Surrogate-model predictions

PbSe(100)/SnSe(010) [Cmcm]; surrogate r2SCAN+rVV10; ideal work of separation: 0.5 J m-2
ZrRh3(100)/Nb(110); surrogate r2SCAN+rVV10; ideal work of separation: 5.7 J m-2
RhSi(100)/PbS(100); surrogate r2SCAN+rVV10 (remark: this method failed a lab check: work of separation); ideal work of separation: 1.1 J m-2
NbAs(001)/ThIr5(10-10); surrogate r2SCAN+rVV10; ideal work of separation: 5.4 J m-2
MoC(11-20)/YMg(100); surrogate r2SCAN+rVV10; ideal work of separation: 3.2 J m-2
Ho(0001)/PdHg(110); surrogate r2SCAN+rVV10; ideal work of separation: 3 J m-2
Cu2SnS3(010)/BiAlO3(11-20); surrogate r2SCAN+rVV10; ideal work of separation: 1.3 J m-2
TiAl3(112)/WC(11-20); surrogate r2SCAN+rVV10; ideal work of separation: 4.4 J m-2